Surrogate-model predictions

compound  space group  system  theory  result
cubic indium monophosphide  F-43m  nearest-neighbor As_{P}–Si_{In} pair  estimated HSE  pair binding energy for (As_{P}–Si_{In})^• from As_{P}^× + Si_{In}^• (isolated defects minus complex) 0.04 eV
zinc-blende gallium monophosphide  -  nearest-neighbor Li_{Ga}–Vac_{Ga} pair  estimated HSE  pair binding energy for (Li_{Ga}–Vac_{Ga})′′ from Li_{Ga}′′ + Vac_{Ga}^× (isolated defects minus complex) 0.56 eV
hafnon (hafnium(IV) silicate)  -  nearest-neighbor Mg_{Hf}–Fe_{i} pair  surrogate HSE  pair binding energy for (Mg_{Hf}–Fe_{i})^× from Mg_{Hf}′′ + Fe_{i}^•• (isolated defects minus complex) 2.75 eV
β-trisilicon tetranitride  P63/m  nearest-neighbor O_{N}–Na_{i} pair  ML-predicted HSE  pair binding energy for neutral defects (isolated defects minus complex) 2.89 eV
monoclinic indium gallium zinc oxide  P2/m  nearest-neighbor As_{O}–Si_{Ga} pair, alloy in an ordered configuration  estimated HSE  pair binding energy for (As_{O}–Si_{Ga})^× from As_{O}′ + Si_{Ga}^• (isolated defects minus complex) 0.61 eV
wurtzite beryllium monoxide  P63mc  nearest-neighbor Fe_{Be}–O_{Be} pair  ML-predicted HSE  pair binding energy for neutral defects (isolated defects minus complex) 1.26 eV
2H-tungsten(IV) selenide  -  nearest-neighbor Re_{W}–Sc_{W} pair  ML-predicted HSE  pair binding energy for (Re_{W}–Sc_{W})′ from Re_{W}^• + Sc_{W}′′ (isolated defects minus complex) 0.92 eV
alpha-quartz SiO2  P3221  Be on Si's site next to Ga on O's site  surrogate HSE  pair binding energy for (Be_{Si}–Ga_{O})′ from Be_{Si}′′ + Ga_{O}^• (isolated defects minus complex) 3.86 eV
rutile tin(IV) oxide  P42/mnm  nearest-neighbor C_{Sn}–N_{O} pair  surrogate HSE  pair binding energy for (C_{Sn}–N_{O})^•• from C_{Sn}^× + N_{O}^•• (isolated defects minus complex) 2.54 eV
β-gallium sesquioxide  C2/m  nearest-neighbor Mg_{Ga}–Ga_{i} pair  ML-predicted HSE  pair binding energy for Fermi level at the host's own trapped hole's level (isolated defects minus complex) 1.3 eV
anatase titanium(IV) oxide  -  nearest-neighbor Nb_{Ti}–Be_{i} pair  surrogate HSE  pair binding energy for n-type limit, EF = Ec (isolated defects minus complex) -0.23 eV
C  Fd-3m  Al on C's site next to Pd on C's site  ML-predicted HSE  pair binding energy for (Al_{C}–Pd_{C})^•• from Al_{C}^• + Pd_{C}^• (isolated defects minus complex) 4.02 eV